Machine-learning estimates, not calculations

Formula  Space group  Case  Method  Remark  Result
alpha-quartz silicon dioxide  -  Li–Si defect pair (Li$_\text{i}$–Si$_\text{i}$)  surrogate HSE  shallow levels aren't counted  transition level (+3/+1) above E$_{v}$ 3.23 eV
4H-SiC  P63mc  N on C's site next to interstitial Fe  estimated HSE  shallow levels aren't counted  donor level (+1/0) above E$_{v}$ 3.02 eV
2H-MoS2  P63/mmc  Be on Mo's site next to Ta on Mo's site  estimated HSE  shallow levels aren't counted  triple acceptor level (-2/-3) above E$_{v}$ 1.14 eV
HZO (HfZrO$_{4}$)  Pc, monoclinic  Y–F defect pair (Y$_\text{Zr}$–F$_\text{i}$), long-range-ordered alloy  ML-estimated HSE  shallow levels aren't counted  double acceptor level (-1/-2) above E$_{v}$ 1.36 eV
monoclinic hafnium dioxide  -  Cu–Cu defect pair (Cu$_\text{Hf}$–Cu$_\text{i}$)  ML-estimated HSE  shallow levels aren't counted  double acceptor level (-1/-2) above E$_{v}$ 3.39 eV
wurtzite AlN  P63mc  As on N's site next to Si on Al's site  estimated HSE  shallow levels aren't counted  triple donor level (+3/+2) above E$_{v}$ 0.07 eV
h-BN  P63/mmc  P on B's site next to interstitial vanadium (V, which isn't a vacancy)  ML-HSE  shallow levels aren't counted  double acceptor level (-1/-2) above E$_{v}$ 5.5 eV
α-aluminium oxide  R$\bar{3}$c, rhombohedral  Hf–Co defect pair (Hf$_\text{Al}$–Co$_\text{i}$)  estimated HSE  shallow levels aren't counted  transition level (+4/+3) above E$_{v}$ 0.49 eV
cubic yttrium(III) oxide  -  La–vacancy defect pair (La$_\text{Y}$–V$_\text{Y}$)  ML-HSE  shallow levels aren't counted  transition level (0/-3) above E$_{v}$ 1.86 eV
rutile germanium oxide  P4$_{2}$/mnm, tetragonal  Ga–Mn defect pair (Ga$_\text{O}$–Mn$_\text{Ge}$)  surrogate HSE  shallow levels aren't counted  transition level (+5/+4) above E$_{v}$ 0.44 eV
cadmium telluride (CdTe)  -  C–La defect pair (C$_\text{Te}$–La$_\text{Cd}$)  ML-estimated HSE  shallow levels aren't counted  transition level (+1/-1) above E$_{v}$ 0.25 eV
monoclinic zirconium oxide  -  Sn–Cl defect pair (Sn$_\text{Zr}$–Cl$_\text{i}$)  ML-HSE  shallow levels aren't counted  triple donor level (+3/+2) above E$_{v}$ 0.17 eV
cubic diamond (carbon)  -  As–Be defect pair (As$_\text{C}$–Be$_\text{i}$)  ML-estimated HSE  shallow levels aren't counted  acceptor level (0/-1) above E$_{v}$ 5.19 eV
wurtzite GaN  P63mc  As on N's site next to Hf on Ga's site  ML-predicted HSE  shallow levels aren't counted  double donor level (+2/+1) above E$_{v}$ 0.04 eV
GaAs  -  bromine on the arsenic site paired with a carbon interstitial defect  ML-predicted HSE  shallow levels aren't counted  donor level (+1/0) above E$_{v}$ 0.95 eV
beta-gallia  -  F–Mn defect pair (F$_\text{i}$–Mn$_\text{i}$)  ML-HSE  shallow levels aren't counted  double donor level (+2/+1) above E$_{v}$ 1.54 eV